Estimated by a model fitted to DFT

formula	functional	work of separation [J/m^2]
PdGe(111) [Pnma] deposited on Nb2Se3(10-1) [P21/m]	ML-predicted r2SCAN+rVV10	1.06
ScNiSb(110) [F-43m] deposited on ZnIn2Te4(100) [I-4]	ML-predicted r2SCAN+rVV10	1.22
Ni3C(01-12) [R-3c] deposited on Nb2C(100) [Pnma]	ML-predicted r2SCAN+rVV10	4.67
Co2B(101) [I4/mcm] deposited on Zr5Ge3(0001) [P63/mcm]	ML-predicted r2SCAN+rVV10	3.71